Rough figures, taken from calculations and perturbed at random

* c-silicon, lattice vacancy neighboring a Ge substitutional: approximate HSE06 E_bind (Fermi level at the valence band maximum, positive = bound) 0 eV
* disilicon dinitride oxide (Cmc21), N-site vacancy neighboring a C substitutional on N: approximate HSE06 (remark: C_N–v_N(0) can rearrange into a lower defect; C_N–v_N can rearrange into a lower defect; v_N(0) can rearrange into a lower defect; v_N can rearrange into a lower defect) E_bind (neutral defects, positive = bound) 1.77 eV